{"compound": "Sn (100)/monolayer ZrS3", "method": "ML-r²SCAN+rVV10 with HSE06 band edges", "remark": "this method failed a lab check", "electron barrier [eV]": 0.11}
{"compound": "monoclinic BePtSe3", "space_group": "Pm, no. 6", "system": "evaluated at temperature T = 300 K", "method": "ML-r²SCAN+rVV10", "isotopically pure lattice thermal conductivity [W/(m K)]": 29.3}
{"compound": "cubic Cu4ScTb", "space_group": "F-43m, no. 216", "system": "(221) surface plane", "method": "ML-RPBE", "adsorption energy of OH by RPBE [eV]": -1.97}
{"compound": "Ga2Si2O7", "space_group": "C2/m", "method": "ML-r2SCAN", "remark": "without LO-TO splitting", "highest zone-center phonon [cm-1]": 1165}